Estimates, from a fitted model

Columns: ML-estimated Young modulus [GPa]; ML-estimated melting temperature [K]
BGd2 is 77, 1455
ZrTaNbFeRhC5 (Fm-3m) is 344, 2225
Al2Ta (P6_222) is 232, 2021
NbO7Tm3 is 203, 2342
Al4C is 164, 1502
CNbPTi is 347, 2612
Ba0.92Ni4Sb5.98Sn6.02 is 113, 1070
NbSn is 170, 1739
Cu0.71Fe0.29 is 140, 1230
ErFeSb3 is 107, 1293
Ni5Si3 is 199, 1448
Ti0.95Ta0.05O2 is 243, 2036
GdHoS5Zr is 107, 1811
Li7N3Ti6V4 is 138, 1420
BSTi2 is 270, 2249
B12Nb is 471, 2293
Ag2S0.94Se0.06 (P2_1/c) is 26.9, 1029
Cr5Ge3 is 170, 1447
Hf0.27Zr0.73O2 is 249, 2736
AlMoSi is 301, 1955
Al5P4Pd is 114, 1454
Ti0.97Mn0.03C0.94 (Fm-3m) is 454, 3188
Mn7Ta6 is 264, 2086
Hf0.3Zr0.7B2 is 525, 3509